Machine-learning estimates, not calculations

* PbBr$_{2}$(001)/CaGeN$_{2}$(101) interface: surrogate r²SCAN+rVV10 work of separation 0.95 J/m²
* Nb$_{2}$B$_{3}$(010)/Nb$_{2}$Se(100) interface: surrogate r²SCAN+rVV10 work of separation 3.2 J/m²